Output of a DFT surrogate for real and hypothetical materials

compound & symmetry & case & method & remark & IP [eV] \\
\hline
CsKHfSe3 & C2/c & (001) surface, from the bulk band edges & ML-r2SCAN+rVV10 & - & 4.70 \\
rhombohedral NaBiS2 (sodium bismuth sulfide) & R-3m & (0001) face, from the bulk band edges & ML-hybrid DFT (HSE06) & - & 3.72 \\
MgZnAl4O8 & Pmma & (001) surface, from the bulk band edges & ML-DFT (r2SCAN) & - & 7.10 \\
triclinic Nd(H2AsS2)3·H2S & P-1 & (010) face, from the bulk band edges & ML-r2SCAN+rVV10 & 4f levels left out & 6.10 \\
hexagonal Sr3Se2O9 & P63/mmc & (10-11) face, from the bulk band edges & ML-hybrid DFT (HSE06) & - & 6.81 \\
Mg2Si2As3P & C2 & (100) surface, from the bulk band edges & ML-DFT (r2SCAN) & - & 5.64 \\
monoclinic Sr2Sn3O8 (strontium tin oxide) & C2/m & (31-1) face, from the bulk band edges & ML-DFT (r2SCAN) & - & 6.71 \\
orthorhombic InNpO4 (indium neptunium oxide) & Pnma & (100) face, from the bulk band edges & ML-r2SCAN+U & - & 6.36 \\
cubic Rb2UTaO6 (rubidium uranium tantalum oxide) & Fm-3m & (110) face, from the bulk band edges & ML-hybrid DFT (HSE06) & - & 6.44 \\
monoclinic Ba2Ge3O8 & C2/m & (31-1) face, from the bulk band edges & ML-DFT (r2SCAN) & - & 6.03 \\
orthorhombic MgGeP2 (magnesium germanium phosphide) & Pna21 & (010) face, from the bulk band edges & ML-DFT (r2SCAN) & - & 5.50 \\
Ba2MgWO6 & Fm-3m & (110) surface, from the bulk band edges & ML-hybrid DFT (HSE06) & - & 6.96 \\
monoclinic SrYLiO3 (strontium yttrium lithium oxide) & P21/m & (100) face, from the bulk band edges & ML-hybrid DFT (HSE06) & - & 5.29 \\
tetragonal AgMg2GaTe4 (silver magnesium gallium telluride) & I-4 & (103) face, from the bulk band edges & ML-DFT (r2SCAN) & - & 5.63 \\
monoclinic AlO2 (aluminum oxide) & C2/c & (100) face, from the bulk band edges & ML-DFT (r2SCAN) & - & 7.25 \\
orthorhombic BaB2O4 (barium borate) & Pbcn & (001) face, from the bulk band edges & ML-hybrid DFT (HSE06) & - & 6.75 \\
rhombohedral LiSmSe2 (lithium samarium selenide) & R-3m & (10-14) face, from the bulk band edges & ML-hybrid DFT (HSE06) & 4f levels left out & 5.49 \\
AcSbSe3 & P21/c & (001) surface, from the bulk band edges & ML-hybrid DFT (HSE06) & - & 5.32 \\
monoclinic Ba2GaSi5SeO14 & P2 & (100) face, from the bulk band edges & ML-DFT (r2SCAN) & - & 5.63 \\
triclinic Ba5Al2V5TeO20 & P1 & (10-2) face, from the bulk band edges & ML-r2SCAN+U & - & 4.96 \\
orthorhombic Rb2AgVSe4 (rubidium silver vanadium selenide) & Fddd & (111) face, from the bulk band edges & ML-r2SCAN+rVV10 & - & 4.26 \\
RbAcPdO3 & Pmn21 & (201) surface, from the bulk band edges & ML-hybrid DFT (HSE06) & - & 4.45 \\
CuZn2AlSe4 & I-42m & (101) surface, from the bulk band edges & ML-DFT (r2SCAN) & - & 5.41 \\
triclinic Ta2Tl2In2Se11 (tantalum thallium indium selenide) & P-1 & (110) face, from the bulk band edges & ML-hybrid DFT (HSE06) & - & 5.51 \\
Gd3VO7 & C2221 & (131) surface, from the bulk band edges & ML-hybrid DFT (HSE06) & - & 6.82 \\
rhombohedral Sr3Al2O6 (tristrontium aluminate) & R-3 & (21-34) face, from the bulk band edges & ML-DFT (r2SCAN) & - & 4.63 \\
tetragonal YOF (yttrium oxyfluoride) & P4/nmm & (001) face, from the bulk band edges & ML-DFT (r2SCAN) & - & 7.69 \\
tetragonal TlHF2 & I4/mcm & (100) face, from the bulk band edges & ML-hybrid DFT (HSE06) & - & 6.96 \\
orthorhombic B2TaSbO8 & Cmmm & (100) face, from the bulk band edges & ML-DFT (r2SCAN) & - & 8.10 \\
monoclinic MgPdO3 (magnesium palladium oxide) & C2/m & (001) face, from the bulk band edges & ML-hybrid DFT (HSE06) & - & 7.45 \\
monoclinic SnTe2S6 & C2/m & (20-1) face, from the bulk band edges & ML-hybrid DFT (HSE06) & - & 6.17 \\
orthorhombic BaMoO3 (barium molybdenum oxide) & C2221 & (150) face, from the bulk band edges & ML-r2SCAN+U & - & 3.78 \\